Predictions of a model fitted to DFT for materials that may not exist:

We ran ML-r2SCAN shifted to the HSE06 gap on Ba2Sc2Se5 (#164) and found that its refractive index at 589 nm (across c) is 2.82. We ran ML-r2SCAN + SOC on ScSbSe3 (#11) and found that its conduction spin splitting is 0.0 meV.